Neural-network predictions for materials that may not exist.

[an ML model of a learned potential] amorphous Sb33Ga20S47: density = 4.38 g/cc
[an ML model of a learned potential] amorphous As46Sb21S23Se10: density = 4.43 g/cc
[an ML model of a learned potential] glassy aluminum-gallium-germanium-tellurium (19 at.% Al, 5 at.% Ga, 31 at.% Ge and 45 at.% Te): density = 4.90 g/cc
[an ML model of a learned potential] amorphous Si56Al38Y6 oxynitride with 40% N: density = 2.98 g/cc
[an ML model of a learned potential] glassy Si25.5Sr7.7La3.3O63.6: density = 3.14 g/cc
[an ML model of a learned potential] amorphous AlYSiOx (Al:Y:Si = 44:32:24): density = 3.57 g/cc
[an ML model of a learned potential] glassy arsenic-antimony-selenium (20 at.% As, 13 at.% Sb and 67 at.% Se): density = 4.60 g/cc
[an ML model of a learned potential] amorphous S89Y11 oxynitride with 37% N: density = 3.35 g/cc